Approximate values from a learned model for known or invented materials (not first-principles results)

When SrCaTbBiO6 (P21) is calculated with ML-r2SCAN, the F_vib including zero-point energy at 100 K is 52 meV/atom.
When Y5P (R-3m) is calculated with ML-r2SCAN, the F_vib including zero-point energy at 100 K is 19 meV/atom.
When BaLa5Mo5O20 (P-1) is calculated with ML-r2SCAN+U, the F_vib including zero-point energy at 100 K is 58 meV/atom.
When rubidium triborate (P212121) is calculated with ML-r2SCAN, the F_vib including zero-point energy at 100 K is 114 meV/atom.
When BeIn2Se4 (I212121) is calculated with ML-r2SCAN, the F_vib including zero-point energy at 100 K is 28 meV/atom.
When BaLaAl3O7 (Cmm2) is calculated with ML-r2SCAN, the F_vib including zero-point energy at 100 K is 73 meV/atom.
When niobium oxide phosphate (Pca21) is calculated with ML-r2SCAN, the F_vib including zero-point energy at 100 K is 88 meV/atom.
When ZrPd3B (Pm-3m) is calculated with ML-r2SCAN, the F_vib including zero-point energy at 100 K is 30 meV/atom.
We ran ML-r2SCAN on CeS2Pd (Fm-3m) and found that its F_vib including zero-point energy at 100 K is 25 meV/atom.
We ran ML-r2SCAN on K2LiAsO4 (Pbca) and found that its F_vib including zero-point energy at 100 K is 60 meV/atom.
When AuBe5-type HfNi5 is calculated with ML-r2SCAN, the F_vib including zero-point energy at 100 K is 31 meV/atom.
We ran ML-r2SCAN on diniobium pentoxide (I4/m) and found that its F_vib including zero-point energy at 100 K is 70 meV/atom.
We ran ML-r2SCAN on AgGaCr4S8 (Pc) and found that its F_vib including zero-point energy at 100 K is 42 meV/atom.
We ran ML-r2SCAN on ZnCdSe2 (I41/amd) and found that its F_vib including zero-point energy at 100 K is 13 meV/atom.
When Sb3CoF7 (Cm) is calculated with ML-r2SCAN+U, the F_vib including zero-point energy at 100 K is 35 meV/atom.
When Sr3Sm4Gd9Sb15O45 (I-43m) is calculated with ML-r2SCAN, the F_vib including zero-point energy at 100 K is 51 meV/atom.
When MnTiV4O14 (P21) is calculated with ML-r2SCAN+U, the F_vib including zero-point energy at 100 K is 75 meV/atom.
We ran ML-r2SCAN on Ca7CdO8 (P4/mmm) and found that its F_vib including zero-point energy at 100 K is 52 meV/atom.
We ran ML-r2SCAN on Na2TiO3 (C2/c) and found that its F_vib including zero-point energy at 100 K is 63 meV/atom.
We ran ML-r2SCAN on Mg2BeAlN3 (P63/mmc) and found that its F_vib including zero-point energy at 100 K is 90 meV/atom.
When Ni3BeB (Im-3) is calculated with ML-r2SCAN, the F_vib including zero-point energy at 100 K is 58 meV/atom.
When Zn11In2Te2S12 (Cm) is calculated with ML-r2SCAN+rVV10, the F_vib including zero-point energy at 100 K is 32 meV/atom.
We ran ML-r2SCAN+U on SiBiMo3P3RuO21 (P-1) and found that its F_vib including zero-point energy at 100 K is 84 meV/atom.
We ran ML-r2SCAN on Ca3Al21Ni7Sb2Pd (Imm2) and found that its F_vib including zero-point energy at 100 K is 40 meV/atom.
When Hg3Te2Cl2 (I213) is calculated with ML-r2SCAN+rVV10, the F_vib including zero-point energy at 100 K is 3 meV/atom.
When Y3LaS6 (Cmc21) is calculated with ML-r2SCAN+rVV10, the F_vib including zero-point energy at 100 K is 32 meV/atom.
When FBa4Sb3O (I4/mcm) is calculated with ML-r2SCAN+rVV10, the F_vib including zero-point energy at 100 K is 14 meV/atom.
We ran ML-r2SCAN on Na2GaN3 (Pa-3) and found that its F_vib including zero-point energy at 100 K is 66 meV/atom.
We ran ML-r2SCAN on MgRu2Ti6 (P42/mnm) and found that its F_vib including zero-point energy at 100 K is 35 meV/atom.
We ran ML-r2SCAN on KHfIO6 (P312) and found that its F_vib including zero-point energy at 100 K is 65 meV/atom.
When PdTiF6 (R-3) is calculated with ML-r2SCAN, the F_vib including zero-point energy at 100 K is 50 meV/atom.
We ran ML-r2SCAN on Sr3Hg3Te3Pt3O19 (P21/c) and found that its F_vib including zero-point energy at 100 K is 59 meV/atom.